## ordered Mg$_{0.75}$Cd$_{0.25}$Se (P-4m2), Cd$_{\mathrm{Se}}$
ML-r²SCAN+rVV10 with HSE06 band edges results
remark: further charges may be stable
charge-state transition level (-/0) referenced to the VBM: 3.00 eV

## ordered GeTe$_{0.5}$Se$_{0.5}$ (Pm), N$_{\mathrm{Te}}$
ML-hybrid DFT (HSE06) results
remark: further charges may be stable
charge-state transition level (-/0) referenced to the VBM: 0.00 eV

## calcium dioxide (C2/c), N$_{\mathrm{O}}$
ML-hybrid DFT (HSE06) results
remark: further charges may be stable
charge-state transition level (-/0) referenced to the VBM: 2.97 eV

## Sr$_4$Mo$_2$PdCl$_6$O$_6$ (Pnma), F$_{\mathrm{O}}$
ML-hybrid DFT (HSE06) results
remark: further charges may be stable
charge-state transition level (-/0) referenced to the VBM: 2.24 eV

## Cu$_3$InAl$_2$S$_6$ (C2), Va$_{\mathrm{S}}$
ML-hybrid DFT (HSE06) results
remark: further charges may be stable
charge-state transition level (-/0) referenced to the VBM: 1.98 eV

## MgTi2O5 (Pbcn), P on Ti's site
ML-r²SCAN with HSE06 band edges results
remark: further charges may be stable
charge-state transition level (-/0) referenced to the VBM: 4.54 eV

## ZnSnO3 (R3c), Cu on Zn's site
ML-DD-RSH-CAM results
remark: further charges may be stable
charge-state transition level (-/0) referenced to the VBM: 4.35 eV

## α-calcium silicon nitride, Al$_{\mathrm{Si}}$
ML-r²SCAN with HSE06 band edges results
remark: further charges may be stable
charge-state transition level (-/0) referenced to the VBM: 0.63 eV

## ZnZrNb$_2$O$_8$ (P2), H$_{\mathrm{i}}$
ML-r²SCAN with HSE06 band edges results
remark: further charges may be stable
charge-state transition level (-/0) referenced to the VBM: 4.39 eV

## CaSeO4 (I41/a), F on O's site
ML-r²SCAN with HSE06 band edges results
remark: further charges may be stable
charge-state transition level (-/0) referenced to the VBM: 2.87 eV

## Ca$_3$HfZr$_2$N$_6$ (C2/m), Va$_{\mathrm{N}}$
ML-hybrid DFT (HSE06) results
remark: further charges may be stable
charge-state transition level (-/0) referenced to the VBM: 1.87 eV

## BaCa(CO3)2 (P21/m), Li on Ca's site
ML-r²SCAN with HSE06 band edges results
remark: further charges may be stable
charge-state transition level (-/0) referenced to the VBM: 1.54 eV